At the ML-r2SCAN meta-GGA level, CrLaGeO$_{5}$ [No. 15] shows a shear modulus μ of 64 GPa.

At the ML-r2SCAN meta-GGA level, KAsN$_{2}$ [No. 122] shows a shear modulus μ of 53 GPa.

According to ML-r2SCAN meta-GGA, Ca2YPdPt2Sc3 [Amm2] has a shear modulus μ of 18.7 GPa.

At the ML-r2SCAN+U level, Pb$_{3}$Ni$_{2}$TaO$_{13}$ [No. 156] shows a shear modulus μ of 54 GPa.

According to ML-r2SCAN meta-GGA, YOSe [Cmce] has a shear modulus μ of 46.0 GPa.

According to ML-r2SCAN meta-GGA, Zr$_{2}$B$_{2}$N [No. 187] has a shear modulus μ of 196 GPa.

At the ML-r2SCAN meta-GGA level, ThPSe [P4/nmm] shows a shear modulus μ of 46.6 GPa.

At the ML-r2SCAN meta-GGA level, In$_{5}$Rh [No. 173] shows a shear modulus μ of 26.1 GPa.